Calculated results with some random noise added

* alpha-alumina (R-3c), oxygen–germanium defect pair (Oᵢ–Ge_Al): approximate HSE06 pairing energy for Ge_Al′ + Oᵢ′′ → (Ge_Al–Oᵢ)′′′ (positive if bound) -0.16 eV
* wurtzite aluminum nitride, zirconium–scandium defect pair (ZrAl–ScAl): approximate HSE06 pairing energy for EF at midgap (positive if bound) -0.12 eV
* wurtzite gallium nitride (P6₃mc), germanium–carbon defect pair (GeGa–CN): approximate HSE06 (remark: the host may rearrange around C_N(+3)) pairing energy for EF at the VBM (positive if bound) 0.05 eV
* InGaZnO₄ (IGZO) (P2/m), lithium–gallium defect pair (LiZn–GaZn), ordered alloy: approximate HSE06 pairing energy for Ga_Zn• + Li_Zn′ → (Ga_Zn–Li_Zn)× (positive if bound) -0.02 eV
* 4H-silicon carbide, scandium–boron defect pair (ScSi–BSi): approximate HSE06 pairing energy for B_Si′ + Sc_Si′ → (B_Si–Sc_Si)′′ (positive if bound) -0.43 eV
* zinc blende indium phosphide, vacancy–phosphorus defect pair (VIn–PIn): approximate HSE06 (remark: P_In–v_In(+1) can rearrange into a lower defect; P_In–v_In can rearrange into a lower defect; v_In can rearrange into a lower defect) pairing energy for P_In•• + V_In′ → (P_In–V_In)• (positive if bound) 1 eV
* beta-gallium oxide, vacancy–carbon defect pair (VO–CO): approximate HSE06 pairing energy for C_O′′ + V_O× → (C_O–V_O)′′ (positive if bound) 0.43 eV
* wurtzite zinc oxide (P6₃mc), sulfur–sodium defect pair (SO–NaZn): approximate HSE06 (remark: a level of Na_Zn may be missing; the host may rearrange around S_O(+2)) pairing energy for Na_Zn′ + S_O•• + 2 h⁺ → (Na_Zn–S_O)••• (positive if bound) 2.67 eV